Learned estimates of DFT results for known or invented materials (not simulated directly)

* Al0.8125Ga0.1875As/In0.125Al0.4375Ga0.4375P on InSb(001): ML-HSE06+SOC (remark: this method failed a lab check) conduction band offset Ec(second layer) − Ec(first layer) -0.24 eV